Estimates, from a fitted model

For each compound: ML-estimated polycrystalline bulk modulus [GPa]; ML-estimated average atomic volume [Å³]; ML-estimated Debye temperature [K]; ML-estimated melting point [K]
Li3CaMg3Zn6F23: 77 11.3 418 1061
YTe0.4O0.6: 102 19.6 306 2208
Zn0.84Mn0.16Te: 46.1 28 205 1314
F2 (P63/mmc, No. 194): 3.87 15.1 156 76.5
Cd0.3Mn0.7O (Fm-3m): 143 11.8 429 1740
ClO14: 9.3 15.4 214 220
K2SCl6: 17.1 26 202 728
Nb5C6: 290 11.0 774 3299